Machine-learning estimates, not calculations

We ran ML-estimated HSE06 on Be at a Ga site paired with Ca at a Ga site in zinc-blende GaAs [F-43m] and found that its pair binding energy for a Fermi level at the conduction band's bottom is -0.17 eV.

We ran estimated HSE06 on the Si_Hf-Si_O pair in monoclinic HfO2 [P21/c] and found that its energy lowering upon pairing, Si_Hf(0) + Si_O(-2) → Si_Hf–Si_O(-2) is 2.19 eV.

When B on In's site next to C on P's site in zinc-blende InP is calculated with estimated HSE06, the reaction energy gain for B_In(0) + C_P(-1) + 3 h⁺ → B_In–C_P(+2) is -0.1 eV.

We ran ML-predicted HSE06 on substitutional hafnium on the gallium sublattice next to manganese replacing a gallium atom in wurtzite GaN and found that its binding energy (positive if they attract) (Hf_Ga(+1) + Mn_Ga(+1) → Hf_Ga–Mn_Ga(+2)) is -0.23 eV.

We ran estimated HSE06 on the first-neighbour pair formed by the Pt-on-Si substitution and one N atom in an interstitial position in silicon and found that its energy released by the reaction Pt_Si(0) + N_i(+1) → Pt_Si–N_i(+1) is 1.31 eV.

We ran ML-predicted HSE06 on P at a Se site next to an extra, interstitial Cr atom in bulk 2H-WSe2 and found that its charge-conserving binding energy for P_Se(-1) + Cr_i(+1) → P_Se–Cr_i(0) is 0.72 eV.

When the first-neighbour pair formed by the As_N substitutional defect and the Sr_Al substitutional defect in wurtzite AlN is calculated with ML-HSE06, the equilibrium binding energy at mid-gap is -0.14 eV.

We ran ML-predicted HSE06 on a Ta_Hf substitution paired with an extra, interstitial lithium atom in Hf0.5Zr0.5O2 in hafnia's polar orthorhombic form, with Hf and Zr in alternate (001) planes and found that its charge-conserving binding energy for Ta_Hf(-1) + Li_i(+1) → Ta_Hf–Li_i(0) is 0.48 eV.

We ran ML-HSE06 on the nearest-neighbour configuration of C occupying one O site and a single B atom replacing Ga in β-Ga2O3 and found that its neutral-state association energy is 0.41 eV.

When Ta on Zr's site next to interstitial Cu in monoclinic ZrO2 is calculated with surrogate HSE06, the binding energy in the neutral charge state is 0.62 eV.

We ran ML-estimated HSE06 on a nearest-neighbor pair of a Mn_i interstitial and an extra, interstitial Cu atom in germanium and found that its binding energy (positive if they attract) (Cu_i(+1) + Mn_i(0) + e⁻ → Cu_i–Mn_i(0)) is 0.48 eV.

When Fe on Al's site next to a vacancy of O in corundum (Al2O3) is calculated with ML-HSE06, the neutral binding energy is 1.69 eV.

We ran surrogate HSE06 on a nearest-neighbor pair of substitutional Mg on the Zn sublattice and Mg replacing a Zn atom in B4 ZnO and found that its binding energy (positive if they attract) (Fermi level at the conduction band's bottom) is -0.01 eV.

We ran estimated HSE06 on Li at an interstitial site immediately neighbouring the Y-on-Ge substitution in α-quartz GeO2 [P3121] and found that its pair binding energy at total charge +2 is 0.2 eV.

When tantalum replacing a lanthanum atom next to interstitial fluorine in hexagonal La2O3 [P-3m1] is calculated with surrogate HSE06, the binding energy evaluated at the conduction band's bottom is 0.15 eV.

When a vacancy of Ge next to interstitial vanadium (V, which isn't a vacancy) in zinc-blende SiGe [F-43m] (an ordered alloy) is calculated with estimated DFT-HSE06, the association energy (neutral pair from neutral constituents, energy released on pairing) is 2.95 eV.

We ran ML-estimated HSE06 on the nearest-neighbour pair of Ti on the Si sublattice and substitutional Te on the O site in hafnon, HfSiO4 and found that its complex binding energy for total charge 0 is 0.66 eV.

When the Al_Ga substitutional defect next to one Hf atom in place of a host In atom in CuAu-I ordered InGaAs2 [P-4m2] (an ordered alloy) is calculated with ML-HSE06, the E_B (neutral) is -0.04 eV.

When the In_B-Si_N complex in h-BN is calculated with surrogate HSE06, the binding energy for In_B(+1) + Si_N(+1) → In_B–Si_N(+2) is 2.49 eV.

When the C_Si substitutional defect and the Cu_Si substitutional defect on neighbouring sites in quartz (SiO2) [P3221] is calculated with ML-predicted HSE06, the binding energy (positive if they attract) (C_Si(0) + Cu_Si(-1) → C_Si–Cu_Si(-1)) is 1.08 eV.

We ran estimated HSE06 on interstitial Be paired with an O_i interstitial in 4H-SiC and found that its complex binding energy for total charge -2 is 0.86 eV.

We ran estimated HSE06 on an extra, interstitial hydrogen atom beside beryllium substituting for zinc in zinc-blende ZnSe and found that its binding energy for Be_Zn(0) + H_i(-1) → Be_Zn–H_i(-1) is 0.34 eV.

When one Cu atom in an interstitial position and S on the O sublattice side by side in cubic Sc2O3 is calculated with estimated HSE06, the neutral complex dissociation energy is 0.66 eV.

When a calcium atom occupying an indium site next to a copper atom at an interstitial site in bixbyite In2O3 is calculated with surrogate HSE06, the binding energy for E_F pinned at mid-gap is 1.23 eV.